These calculated values have been blurred a little, so none is exact

Calculations on the Ca_Hf-S_O pair in monoclinic HfO2 with approximate HSE06 yield a binding energy (positive if they attract) (Ca_Hf(-2) + S_O(0) → Ca_Hf–S_O(-2)) of 0 eV.